Surrogate-model predictions

I4/mcm Ta2B(211) on Im-3m Ir3Ge7(110) by ML-r²SCAN+rVV10 → interfacial work of separation 3.66 J/m²
I4/mmm WSi2(001) on Cccm SrGa2Te4(010) by ML-r²SCAN+rVV10 (remark: this method failed a lab check: work of separation) → interfacial work of separation 0.67 J/m²
Sc₂C(011̄1) (P3̄m1) grown on ScNi₂(111) (Fd3̄m) by ML-r²SCAN+rVV10 → interfacial work of separation 3.17 J/m²
AlInP₂(001) (P4̄m2) [zincblende (100)] grown on C(100) (Fd3̄m) by ML-r²SCAN+rVV10 → interfacial work of separation 3.14 J/m²
Cmcm Y3Ge4(001) on P63/mmc Ta2GaC(0001) by ML-r²SCAN+rVV10 → interfacial work of separation 3.67 J/m²
Ru(0001) (P6₃/mmc) grown on Sr(0001) (P6₃/mmc) by ML-r²SCAN+rVV10 → interfacial work of separation 2.49 J/m²
Pt(001) on top of Ni₂Si(210) by ML-r²SCAN+rVV10 (remark: this method has passed no lab check, and failed one on pairs that react) → interfacial work of separation 4.45 J/m²
Pd(100) (Fm3̄m) grown on PdHg(111) (P4/mmm) by ML-r²SCAN+rVV10 → interfacial work of separation 2.88 J/m²
Ba₂ZrS₄(001) (I4/mmm) grown on Rb₂SnCl₆(100) (Fm3̄m) by ML-r²SCAN+rVV10 → interfacial work of separation 0.25 J/m²
LaMg₂(110) (Fd3̄m) grown on ZnTe(110) (F4̄3m) by ML-r²SCAN+rVV10 (remark: this method failed a lab check: work of separation) → interfacial work of separation 1.52 J/m²
LiGa(111) (Fd3̄m) grown on YMg(110) (Pm3̄m) by ML-r²SCAN+rVV10 → interfacial work of separation 1.37 J/m²
K₂PtCl₆(100) (Fm3̄m) grown on SrSe(100) (Fm3̄m) by ML-r²SCAN+rVV10 → interfacial work of separation 0.25 J/m²
P-6m2 WC(10-10) on Fd-3m ZnGa2O4(100) by ML-r²SCAN+rVV10 (remark: this method failed a lab check: work of separation) → interfacial work of separation 1.8 J/m²
MoN(112̄0) (P6₃mc) grown on LaB₆(111) (Pm3̄m) by ML-r²SCAN+rVV10 → interfacial work of separation 2.74 J/m²
Pb₂O₃(101̄) (P2₁/c) grown on Bi₂O₂Se(103) (I4/mmm) by ML-r²SCAN+rVV10 → interfacial work of separation 0.83 J/m²
Re(0001) on top of Ti₂N(101) by ML-r²SCAN+rVV10 (remark: this method has passed no lab check, and failed one on pairs that react) → interfacial work of separation 3.87 J/m²
Os(0001) on top of TiSi-terminated Ti₅Si₃(101̄1) by ML-r²SCAN+rVV10 (remark: this method has passed no lab check, and failed one on pairs that react) → interfacial work of separation 4.23 J/m²
Hf(0001) (P6₃/mmc) grown on Cu₃Sn(001) (Pmmn) by ML-r²SCAN+rVV10 → interfacial work of separation 3.34 J/m²
Cmcm ZrSi2(010) on Im-3m Fe(110) by ML-r²SCAN+rVV10 → interfacial work of separation 4.71 J/m²
SnO₂(100) (P4₂/mnm) grown on BeSiN₂(010) (Pna2₁) by ML-r²SCAN+rVV10 → interfacial work of separation 2.81 J/m²
Li(110) on YF3(010) (β-YF3 structure) by ML-r²SCAN+rVV10 (remark: this method failed a lab check: a work of adhesion's change between two substrates) → interfacial work of separation 0.72 J/m²
Tl(0001) on top of MoC(101̄0) by ML-r²SCAN+rVV10 (remark: this method has passed no lab check, and failed one on pairs that react) → interfacial work of separation 1.56 J/m²
NbB₂(101̄1) (P6/mmm) grown on BaGeO₃(001) (P2₁2₁2₁) by ML-r²SCAN+rVV10 (remark: this method failed a lab check: work of separation) → interfacial work of separation 0.9 J/m²
I-42m Cu2HgGeS4(001) on Pnnm FeP2(101) by ML-r²SCAN+rVV10 → interfacial work of separation 1.11 J/m²